Crystal; Space group; Functional; ε∞
Al4Ge3O12; C2/c; ML-DFT-HSE06; 3.2
Hf3ThH8Se3S; C2/c; ML-DFT-HSE06; 10
SrS3O10; P2_1/c; ML-DFT-HSE06; 2.3
CaSnO3; P6322; ML-PBEsol+U; 3.7
tetragonal spinel cobalt manganite; -; ML-DFT-HSE06; 4.9
Be2ZrTiO6; P1; ML-DFT-HSE06; 4.2
Sr7CaRh2O12; R32; ML-DFT-r2SCAN; 5.4
SmHTe; P-6m2; ML-DFT-HSE06; 9